According to ML-r²SCAN, tetragonal intermetallic ScFe3 (space group I-42d) has a magnetic moment per atom of 1.622 μB per atom. At the ML-r²SCAN level, orthorhombic AsLa6N4 (space group Cmcm) shows a magnetic moment per atom of 0.036 μB per atom. At the ML-r²SCAN level, orthorhombic intermetallic Sr3MnZn2Ni14 (space group Cmmm) shows a magnetic moment per atom of 0.456 μB per atom. According to ML-r2SCAN+rVV10, tetragonal BeSiTe3 (space group I-4) has a magnetic moment per atom of 0.000 μB per atom. According to ML-r²SCAN, LaNi5B2 (space group C2/m) has a magnetic moment per atom of 0.000 μB per atom. According to ML-r2SCAN+rVV10, monoclinic platinum antimonide Pt2Sb (space group P21/m) has a magnetic moment per atom of 0.000 μB per atom. At the ML-r²SCAN level, ZnPdMoO6 (space group P42nm) shows a magnetic moment per atom of 0.000 μB per atom. At the ML-r2SCAN+rVV10 level, orthorhombic HfNa2O5Si (space group Pna21) shows a magnetic moment per atom of 0.000 μB per atom.